Keep in mind that the ML-estimated band gap E_g of Ba0.97Cd0.03Cu2SnS4 is 2.20 eV.

The ML-estimated band gap energy of Cd2Os2S7 is roughly 0.52 eV.

% AgHg2InS4: ML-estimated band gap energy = 0.96 eV

Room-temperature ML-estimated energy gap of K2Ca3As3: 0.26 eV